Estimates, from a fitted model

# ML-estimated volume per atom [Å³]; ML-estimated linear thermal expansion coefficient [10⁻⁶/K]; ML-estimated bulk modulus B [GPa]; ML-estimated elastic modulus E [GPa]
CaTaP2O8 (Pnma) 13.1, 7.6, 65, 110
K2HgC4As4 28, 27.9, 14.6, 13.8
Nd3Ge2Te8Cl 30, 15.4, 41.0, 49.9
NdBRh2 15.6, 9.2, 153, 130
K2SbAsO6 (Pnma) 15.4, 20.2, 49.2, 70
Cu2H3C4SClO2 12.8, 20.4, 19.3, 24.3
Ti2Co12P6.99As0.01 11.4, 11.5, 204, 263
LiInP2O6 13.0, 13.4, 63, 75
Mg13Zn3 21, 24.3, 40.9, 59
InPH9C4Cl5 (P2_1/c) 15.5, 30.1, 9.1, 11.2
Zn4Si6Pb6Br2O21 (P6_3/m) 14.8, 11.0, 70, 85
BaCaHfSnO6 13.5, 7.3, 159, 229
Eu5B10Rh14 13.4, 8.6, 189, 238
CaSm2O4 14.7, 11.5, 114, 150
Gd2SbAgS5 22, 13.5, 62, 70
C7H6MgNa4 11.7, 26.0, 28.7, 40.1
V5Cd2Sb5O (Cmcm) 19.8, 12.3, 74, 88
Rb3SrBi2 45, 29.4, 16.1, 18.9
IrGaPO 14.7, 7.6, 145, 164
HfTaP 16.6, 7.4, 191, 284
Cs3Nb2Cl9 30, 32.7, 13.5, 20.0
NaN5PbO9 13.2, 28.9, 26.5, 29.5
Ga3Ge5Cl12 (R3c) 28, 29.3, 10.8, 14.7
NiH10C4Br2N2O2 11.2, 25.9, 15.6, 22.3
Co2BaC8Br2O8 (P21/c) 19.5, 13.9, 18.7, 26.6
Li2GeMoO6 10.8, 15.5, 76, 118
NaZrCdHO4 11.7, 12.2, 96, 115
CuC6Sb5Cs2H4 22, 22.6, 16.3, 23.5
BaCl2O2 21, 28.9, 28.8, 32.2
VMo3O11 14.4, 11.7, 39.1, 71
GdGeIr 18.9, 10.4, 138, 164
HfMn6Ge6 14.2, 12.1, 145, 236